Estimates for ideal, clean interfaces

Task: estimate the surrogate r2SCAN+rVV10 result for CuSbS2 (001) with a TiSi2 (111) (Fddd) overlayer (remark: this method failed a lab check: work of separation).
Answer: work of separation 0.94 J/m²

Q: What does surrogate r2SCAN+rVV10 give for TiS3 (001) with a BaBiO3 (10-1) overlayer?
A: The work of separation is 0.59 J/m².